Machine-learning estimates

Within ML-DFT-r2SCAN, the (20-1) facet of Ca4Au4Te3 in C2/c, #15 is found to have a work function Φ of 3.7 eV.

Within ML-r²SCAN+rVV10, Ta6AlNi3Bi3S24 in P-3m1, #164 is found to have a shear modulus of elasticity of 21 GPa.